# ML estimates for real and hypothetical materials (not calculations)

[ML-r2SCAN+D3] a-SiSeS (atomic ratio Si:Se:S = 18:65:17) (remark: a learned potential made the glass): formation energy per atom = -0.21 eV per atom
[an ML model of a dielectric-dependent hybrid + spin-orbit coupling] CaZrxHf1−xO3 (x = 0.5)/BaTixGe1−xO3 (x = 0.25) heterostructure on PbSnO3(001) (remark: this method failed a lab check): valence band offset Ev(CaZr0.5Hf0.5O3) − Ev(BaTi0.25Ge0.75O3) = -0.62 eV
[ML-r2SCAN+rVV10] bilayer CsCSO3F3 (remark: this method failed a lab check): work of adhesion (Wad) = 0.141 J/m²
[ML-r2SCAN, quasi-harmonic to first order] tetragonal KNa4Ca4(VO4)4F [I-4]: mean linear thermal expansion coefficient at 300 K from r2SCAN = 17.1 ppm/K
[ML-r2SCAN] orthorhombic BiGaTiS5 [Pna2_1]: estimated band gap = 1.01 eV
[ML-r2SCAN] CdZnTe2 (110) contacted by Y3Si5: interfacial energy γ = -0.05 J/m²
[ML-r2SCAN+rVV10] orthorhombic RbErZnSe3 [Cmcm], at 300 K: lattice contribution to thermal conductivity in the isotopically pure limit = 1.68 W/m-K
[ML-r2SCAN] Sb3Zr gate on a-ZrO2 (remark: a learned potential made the glass): rigid work of separation = 1.03 J/m²
[ML-r2SCAN] tetragonal Ni5SiBi [I4/mmm]: shear modulus G = 54 GPa
[ML-r2SCAN+rVV10] MgGaAlSSe3 [P1], at 300 K: lattice contribution to thermal conductivity in the isotopically pure limit = 8.4 W/m-K
[ML-r2SCAN] orthorhombic Mo2Mn3Ge3 [Amm2]: estimated band gap = 0.00 eV
[ML-r2SCAN] PtW on amorphous SiO2 (remark: a learned potential made the glass; this method failed a lab check): eWF = 4.66 eV